Within ML-r2SCAN, crystalline Zr3MoC4 on amorphous ZrO2 (remark: a learned potential made the glass) is found to have a unrelaxed work of separation of 2.07 J/m².
Ta3Ba on amorphous Al2O3 was studied in ML-r2SCAN (remark: a learned potential made the glass), where its unrelaxed work of separation equals 1.88 J/m².